Estimated by a model fitted to DFT

{"formula": "monoclinic hafnium oxide", "sg": "P2_1/c", "case": "substitutional F on the O site paired with Co in an interstitial position", "xc": "ML-DFT-HSE06", "remark": "shallow levels aren't counted", "transition level ε(+4/+3) measured from the VBM [eV]": 1.06}
{"formula": "alpha-alumina", "case": "substitutional Ca on the Al site paired with substitutional Cu on the Al site", "xc": "surrogate DFT-HSE06", "remark": "shallow levels aren't counted", "transition level ε(−1/−2) measured from the VBM [eV]": 2.14}
{"formula": "4H-silicon carbide", "sg": "P6_3mc", "case": "substitutional Au on the C site paired with substitutional O on the C site", "xc": "surrogate DFT-HSE06", "remark": "shallow levels aren't counted", "transition level ε(+1/0) measured from the VBM [eV]": 1.63}
{"formula": "wurtzite aluminum nitride", "case": "substitutional Mn on the Al site paired with a N vacancy", "xc": "estimated DFT-HSE06", "remark": "shallow levels aren't counted", "transition level ε(−1/−2) measured from the VBM [eV]": 5.11}